Surrogate-model predictions for materials that may not exist (not first-principles results):

Be3SeS2 [Cmc21], N on S's site
functional: an ML model of the study of a defect (r2SCAN, against HSE06's band edges, with one trapped carrier's self-interaction removed)
remark: further charges may be stable
defect formation energy E_f (E_F at midgap, most favorable chemical potentials): 0.84 eV

Mg2Ge3O8 [C2/m, No. 12], N_O center, at the chemical potential limit most favorable to the defect
functional: ML-r2SCAN with HSE06 band edges
remark: further charges may be stable
E_form (E_F at midgap): 2.81 eV

IrCa3NaO6 [R-3c, No. 167], O_i center, at the chemical potential limit most favorable to the defect
functional: ML-r2SCAN with HSE06 band edges
remark: further charges may be stable
E_form (E_F at midgap): 2.00 eV

Cu2SrSiSeS3 [I-42m], Pr on Sr's site, in the growth that favours it most
functional: ML-r2SCAN with HSE06 band edges
remark: further charges may be stable
E_form (E_F at midgap): 1.11 eV